Machine-learning estimates, not calculations

Pmmn TaNi3(001) on P-31m Li2ZrF6(10-11) | estimated r2SCAN+rVV10 (remark: this method failed a lab check: work of separation) | work of separation: 0.38 J m-2
orthorhombic BaPd (010)/rhombohedral Ba2NF (10-14) interface | estimated r2SCAN+rVV10 (remark: this method failed a lab check: work of separation) | work of separation: 0.45 J m-2
Fm-3m Th(111) on Pm-3m TiTc(110) | estimated r2SCAN+rVV10 | work of separation: 3.55 J m-2
O-terminated PdCoO2 (0001)–Cu3Au (111) interface | estimated r2SCAN+rVV10 (remark: this method has passed no lab check, and failed one on pairs that react) | work of separation: 2.51 J m-2
face-centered cubic Pd (111)/cubic TaIr3 (111) interface | estimated r2SCAN+rVV10 | work of separation: 5.02 J m-2
L12-ordered CuAu3 (110)/orthorhombic ScAlO3 (100) interface | estimated r2SCAN+rVV10 (remark: this method failed a lab check: work of separation) | work of separation: 1.2 J m-2
hexagonal Sc5Si3 (0001)/trigonal Ti2O (0001) interface | estimated r2SCAN+rVV10 | work of separation: 3.7 J m-2
Cr(110) on KBr(110) (rock salt structure) | estimated r2SCAN+rVV10 (remark: this method failed a lab check: a work of adhesion's change between two substrates) | work of separation: 0.51 J m-2
hexagonal close-packed Os (10-10)/orthorhombic PtGe (001) interface | estimated r2SCAN+rVV10 | work of separation: 3.54 J m-2
Im-3m Fe(110) on Pm-3m YPt3(111) | estimated r2SCAN+rVV10 | work of separation: 3.74 J m-2
orthorhombic Cr3C2 (001)/TiO2 (112) (I4_1/amd) interface | estimated r2SCAN+rVV10 (remark: this method failed a lab check: work of separation) | work of separation: 2.29 J m-2
trigonal BeF2 (10-10)/hexagonal Na3Sb (0001) interface | estimated r2SCAN+rVV10 | work of separation: 0.74 J m-2
hexagonal Hf (10-10)/orthorhombic MgSiN2 (010) interface | estimated r2SCAN+rVV10 (remark: this method failed a lab check: work of separation) | work of separation: 2.76 J m-2
I4/mmm Pt2Si(101) on P-3m1 PtS2(0001) | estimated r2SCAN+rVV10 (remark: this method failed a lab check: work of separation) | work of separation: 0.92 J m-2
Ag(001) on V2O5(001) (shcherbinaite structure) | estimated r2SCAN+rVV10 (remark: this method failed a lab check: a work of adhesion's change between two substrates) | work of separation: 0.85 J m-2
hexagonal close-packed Lu (0001)/trigonal CaZn2As2 (0001) interface | estimated r2SCAN+rVV10 (remark: this method failed a lab check: work of separation) | work of separation: 2.3 J m-2
Fm-3m Co2FeSi(100) on Pm-3n Cr3Si(100) | estimated r2SCAN+rVV10 | work of separation: 5.32 J m-2
orthorhombic Pb3O4 (100)/trigonal La2O2Se (0001) interface | estimated r2SCAN+rVV10 | work of separation: 0.91 J m-2
tetragonal Ca4As2O (001)/ε-GaSe (0001) interface | estimated r2SCAN+rVV10 | work of separation: 0.38 J m-2
Ta(110) on Ta3N5(011) (pseudobrookite structure) | estimated r2SCAN+rVV10 (remark: this method failed its lab check) | work of separation: 2.94 J m-2
B1 NdS (100)/cubic NaF (100) interface | estimated r2SCAN+rVV10 (remark: this method failed a lab check: work of separation) | work of separation: 0.48 J m-2
trigonal CaMg2N2 (10-11)/trigonal La2O2S (0001) interface | estimated r2SCAN+rVV10 | work of separation: 0.98 J m-2
CaCO3 (10−14)–Tl (0001) interface | estimated r2SCAN+rVV10 (remark: this method failed a lab check: a work of adhesion's change between two substrates) | work of separation: 0.4 J m-2
Fm-3m CaSe(100) on P-4m2 AlInP2(001) [zincblende (100)] | estimated r2SCAN+rVV10 | work of separation: 0.86 J m-2